Machine-learning estimates, not calculations

crystal & theory & remark & work of separation [J/m2] \\
\hline
P42/nmc HfO2(100) on P-3m1 MgBe2N2(0001) & ML-estimated r²SCAN+rVV10 & - & 1.7 \\
film of tetragonal MoO2(101) on Ta2B(101) & ML-estimated r²SCAN+rVV10 & - & 4 \\
film of ZrSi2(001) on HfSi2(010) & ML-estimated r²SCAN+rVV10 & - & 3 \\
film of Ti3AlC2(0001) on MoB2(01-12) & ML-estimated r²SCAN+rVV10 & - & 4.2 \\
P6222 NbSi2(10-11) on P6222 TaGe2(10-11) & ML-estimated r²SCAN+rVV10 & - & 4.4 \\
film of LiGa(111) on cubic TaN(100) & ML-estimated r²SCAN+rVV10 & - & 1.4 \\
Pm-3m TmAu(110) on F-43m ZnSe(110) & ML-estimated r²SCAN+rVV10 & this method failed a lab check: work of separation & 1.4 \\
Pm-3m LaSn3(100) on Pnma TiSi(110) & ML-estimated r²SCAN+rVV10 & - & 1.8 \\
I4/mmm WSi2(001) on P63/mmc Nb2GaC(10-10) & ML-estimated r²SCAN+rVV10 & - & 2.5 \\
film of ScB2(11-20) on hexagonal C(0001) & ML-estimated r²SCAN+rVV10 & - & 0.7 \\
CuPd(110)/V2C(111) interface & ML-estimated r²SCAN+rVV10 & this method has passed no lab check, and failed one on pairs that react & 3.5 \\
film of TiB2(0001) on ZnSe(110) & ML-estimated r²SCAN+rVV10 & this method failed a lab check: work of separation & 2.8 \\
NiAl(110) on NbC(001) (rock salt structure) & ML-estimated r²SCAN+rVV10 & this method has passed no lab check, and failed one on pairs that react & 2.2 \\
film of Sc5Si3(0001) on CuAl2(101) & ML-estimated r²SCAN+rVV10 & - & 2.9 \\
film of GaSb(110) on tetragonal PbTiO3(210) & ML-estimated r²SCAN+rVV10 & - & 0.8 \\
film of Ca3Ti2O7(110) on Zn2PN3(100) & ML-estimated r²SCAN+rVV10 & - & 1.5 \\
film of YCu5(10-10) on BaZnO2(0001) & ML-estimated r²SCAN+rVV10 & this method failed a lab check: work of separation & 1.8 \\
film of Ag3AsS4(010) on Ag2ZnSiS4(010) & ML-estimated r²SCAN+rVV10 & - & 0.7 \\
Pmn21 Te2SO7(010) on R-3m RbLaSe2(10-14) & ML-estimated r²SCAN+rVV10 & - & 0.2 \\
film of LaMg3(110) on CaNb2O6(010) & ML-estimated r²SCAN+rVV10 & this method failed a lab check: work of separation & 1.5 \\
I4/mcm Pt3Ge(112) on P63/mmc Nb4AlC3(0001) & ML-estimated r²SCAN+rVV10 & - & 4.8 \\
film of CoPt(001) on Nb2Se(001) & ML-estimated r²SCAN+rVV10 & - & 2.6 \\
Fm-3m Au(100) on Fm-3m PrH2(111) & ML-estimated r²SCAN+rVV10 & - & 2.1 \\
film of LiO(10-12) on Ca4Bi2O(001) & ML-estimated r²SCAN+rVV10 & - & 1.4 \\